Machine-learning estimates for materials that may not exist (not first-principles results):

crystal; theory; remark; hole barrier from the first layer into the second [eV]
interface of AlP0.375Sb0.625 with Al0.875Ga0.125Sb, strained to InP (110); ML-HSE06 + spin-orbit coupling; this method failed a lab check; -0.55